Estimated by a model fitted to DFT

compound, space group, system, theory, remark, result
monoclinic HfO2, -, W_{Hf}-Cu_{i} associate, ML-predicted DFT-HSE06, shallow levels aren't counted, (-2/-3) triple acceptor level above the valence band 5.36 eV
α-Al2O3, "R-3c, No. 167", Lu_{Al}-Sb_{Al} associate, estimated DFT-HSE06, shallow levels aren't counted, (0/-2) transition level above the valence band 6.75 eV
hexagonal BN, -, Cu on B's site next to P on N's site, ML-DFT-HSE06, shallow levels aren't counted, (+2/+1) double donor level above the valence band 1.22 eV
4H-CSi, "P63mc, No. 186", V_{Si}-Na_{i} associate, surrogate DFT-HSE06, shallow levels aren't counted, (0/-1) acceptor level above the valence band 1.59 eV
monoclinic O2Zr, "P21/c, No. 14", Mo_{Zr}-V_{O} associate, estimated DFT-HSE06, shallow levels aren't counted, (+4/+3) transition level above the valence band 2.28 eV
HfO4Zr, "Pc, No. 7", "Li_{Hf}-V_{Zr} associate, ordered alloy phase", estimated DFT-HSE06, shallow levels aren't counted, (-2/-3) triple acceptor level above the valence band 1.92 eV